Approximate values from a learned model for materials that may not exist (not calculations):

compound & space group & system & method & result \\
\hline
(101)-oriented oP10-chromium tetraboride surface & - & - & ML-RPBE & adsorption energy of N by RPBE -0.39 eV \\
(010)-oriented Co$_{3}$Si$_{2}$Zn$_{3}$ surface & P1, #1 & - & ML-RPBE & adsorption energy of N by RPBE 0.29 eV \\
(210)-oriented Ba$_{2}$In surface & Pnma, #62 & - & ML-RPBE & adsorption energy of H by RPBE -0.45 eV \\
(011)-oriented CCuFe$_{3}$ surface & Pmc2$_{1}$, #26 & - & an ML model of the study of adsorption in HSE06+D4 (starting from r²SCAN's structures) & adsorption energy of F by HSE06+D4 -1.06 eV \\
ZrOsSi & P-62m & (11-21) surface & an ML model of the study of adsorption in HSE06+D4 (starting from r²SCAN's structures) & adsorption energy of H by HSE06+D4 -1.45 eV \\
(100)-oriented Ba$_{4}$SbSe$_{3}$ surface & Pm$\bar{3}$m, #221 & - & ML-RPBE & adsorption energy of CO by RPBE -0.52 eV \\
(11$\bar{2}$0)-oriented HfN$_{4}$SrZr$_{2}$ surface & R3m, #160 & - & ML-RPBE & adsorption energy of N by RPBE 0.17 eV \\
Fe10Al6B & P-31m & (0001) surface & ML-DFT (r2SCAN) & adsorption energy of CH3 by r2SCAN 0.33 eV \\
(210)-oriented AsHfNi surface & Pnma, #62 & - & ML-DFT (r2SCAN) & adsorption energy of OH by r2SCAN -1.75 eV \\
(101)-oriented Be$_{2}$CuGaSe$_{4}$ surface & I$\bar{4}$, #82 & - & ML-DFT (r2SCAN) & adsorption energy of F by r2SCAN -0.51 eV \\
(0001)-oriented AlH$_{2}$IrTh surface & P6$_{3}$/mmc, #194 & - & ML-DFT (r2SCAN) & adsorption energy of H by r2SCAN -0.40 eV \\
(130)-oriented BaK$_{3}$ScSi surface & Cmcm, #63 & - & an ML model of the study of adsorption in HSE06 (starting from r²SCAN's structures) & adsorption energy of H by HSE06 -0.55 eV \\
(001)-oriented Bi$_{4}$Re$_{2}$Rh surface & I4/mmm, #139 & - & an ML model of the study of adsorption in HSE06+D4 (starting from r²SCAN+rVV10's structures) & adsorption energy of S by HSE06+D4 -0.02 eV \\
Ca5Cu4S7 & P63/mmc & (20-21) surface & an ML model of the study of adsorption in HSE06 (starting from r²SCAN's structures) & adsorption energy of H by HSE06 0.34 eV \\
Ta3GaC & Cmcm & (001) surface & ML-RPBE & adsorption energy of H by RPBE -1.05 eV \\
(001)-oriented Cu$_{2}$Pd$_{2}$Zn surface & Immm, #71 & - & ML-DFT (r2SCAN) & adsorption energy of F by r2SCAN -0.40 eV \\
(11$\bar{2}$1)-oriented As$_{2}$Hf$_{3}$Os$_{3}$Si surface & P$\bar{6}$2m, #189 & - & ML-BEEF-vdW, on RPBE's structures & adsorption energy of O by BEEF-vdW -1.94 eV \\
KLiMgTe2 & I-4m2 & (116) surface & an ML model of the study of adsorption in HSE06 (starting from r²SCAN's structures) & adsorption energy of O by HSE06 1.03 eV \\
AuYSb & Amm2 & (010) surface & ML-RPBE & adsorption energy of OOH by RPBE 1.90 eV \\
(10$\bar{1}$2)-oriented O$_{9}$ScTa$_{3}$ surface & P6$_{3}$/m, #176 & - & ML-RPBE & adsorption energy of OH by RPBE 1.02 eV \\
(131)-oriented FeRh$_{5}$ surface & Cmmm, #65 & - & ML-RPBE & adsorption energy of O by RPBE 0.36 eV \\
(0001)-oriented O$_{4}$Zr$_{3}$ surface & R$\bar{3}$m, #166 & - & ML-RPBE & adsorption energy of OH by RPBE -0.83 eV \\
(10$\bar{1}$1)-oriented Cu$_{2}$Sr surface & P6/mmm, #191 & - & ML-RPBE & adsorption energy of CH3 by RPBE 0.71 eV \\
ZrNiGa5 & P4/mmm & (113) surface & ML-RPBE & adsorption energy of OH by RPBE -0.45 eV \\